Surrogate-model predictions

Hf₅Te₄(100) [I4/m] on a ruthenium(101̄0) [P6₃/mmc] substrate / ML-estimated r²SCAN+rVV10 / W_sep 2.64 J/m²
yttrium dihydride (111) [Fm3̄m] on a RbLaS₂(0001) [R3̄m] substrate / ML-estimated r²SCAN+rVV10 (remark: this method failed a lab check: work of separation) / W_sep 0.14 J/m²